Estimated by a model fitted to DFT

{"compound": "cubic boron nitride (BN)", "space_group": "F-43m, cubic", "system": "(C_B–Li_i) defect complex", "method": "ML-predicted HSE06", "complex binding energy for (C_B-Li_i)^{2+} from C_B^{+} + Li_i^{+} (positive if bound) [eV]": -0.67}